A fitted model's guesses for materials that may not exist (not calculations):

ML-r²SCAN+rVV10 predicts that strontium gold arsenide (Sr₃Au₂As₄) (P4mm, no. 99) has a ρλ of 39 ×10⁻¹⁶ Ω m².

ML-DFT-r2SCAN predicts that the Y-Mg-Pd compound Y₆MgPd₂ (Immm, no. 71) has a Fermi-level DOS including spin-orbit effects of 0.9 per eV per atom.

ML-DFT-r2SCAN gives yttrium lutetium tungsten nitride (YLuW₂N₆) (C222₁, no. 20) a max. polar LO freq. of 1010 cm⁻¹.

ML-r²SCAN+rVV10 gives MnInS₂Br (Pnma, no. 62) (temp. 300 K) a median group speed of heat-conducting phonon modes of 1.9 km/s.

ML-r²SCAN+U predicts that Nb₂V₄As₉O₃₆ (R3̄, no. 148) has a net spin moment of 0.04 Bohr magnetons per atom.

ML-DFT-r2SCAN gives NaTiO(PO4) (Pnma) an estimated rate of change of the minimum vertical gap with the natural logarithm of volume of -2.0 eV.

ML-DFT-r2SCAN predicts that MgZn3Ge2 (C2/m) has a ρλ of 25 ×10⁻¹⁶ Ω m².

ML-DFT-r2SCAN gives Y2Cu3ZnGe4 (P-4m2) a R(633 nm) of 54 %.

ML-r²SCAN with spin–orbit coupling gives LiAgSr2Cl6 (I-4) a bandgap (r2SCAN, SOC included) of 4.2 eV.

ML-DFT-r2SCAN predicts that Ti₂RhCoPt₂Al₂ (P4̄m2, no. 115) has an estimated SOC-corrected band gap of 0.0 eV.

ML-r²SCAN shifted to the HSE06 gap gives PtS2O6 (Pmna) a direct-transition absorption coefficient α(589 nm) of 0 per μm.

ML-r²SCAN+rVV10 gives Sc₄Bi₂AsTe (P2/m, no. 10) an average volume per atom of 25 Å³ per atom.

ML-r²SCAN+rVV10 and r²SCAN gives ordered Cd₀.₂₅Zn₀.₇₅Se (Pmn2₁, no. 31) a polaron mass for electrons of 0.13 mₑ.

ML-DFT-r2SCAN predicts that SrAl6Zn6 (Immm) has a −ε_1/ε_2 at 633 nm of 0.9.

ML-DFT-r2SCAN gives the Ba-Ag-Au-Mn compound BaAgAu₂Mn₂ (P3̄m1, no. 164) a lowest Drude plasma frequency of 1.7 eV.

ML-DFT-r2SCAN gives La₆C₂NAs₃ (C2/m, no. 12) an imaginary dielectric function ε_2 (interband only) at 0.5 eV of 12.

ML-DFT-r2SCAN gives the Nb-W-Mn compound Nb₃WMn₈ (Cm, no. 8) a spin polarization at E_F of 18 %.

ML-r²SCAN with spin–orbit coupling predicts that MgSnF6 (C2/m) has a conduction-band spin-splitting constant α of 0.000 eV Å.

ML-DFT-r2SCAN gives the In-Co-Ni-Mo compound In₃Co₄Ni₄Mo₃ (I4/mmm, no. 139) an average volume per atom of 14 Å³ per atom.

ML-DFT-r2SCAN gives the Pt-Au compound Pt₃Au₂ (R3̄m, no. 166) a −ε_1/ε_2 at 633 nm of 0.8.

ML-r²SCAN+rVV10 predicts that HfZr3Fe4S12 (P3) has an average volume per atom of 19 Å³ per atom.

ML-DFT-r2SCAN gives Sr3As3N5 (P-1) a mean vibrational frequency of 308 cm⁻¹.

ML-DFT-r2SCAN predicts that Eu2Pt2Ag (Immm) has a Fermi-level DOS including spin-orbit effects of 1.0 per eV per atom.

ML-r²SCAN+rVV10 gives Cs₃Gd₂Hg₃I₇Br₂₀ (P1̄, no. 2) a valence-band separation E_v1 − E_v2 within the VBM spin channel of 0.02 eV.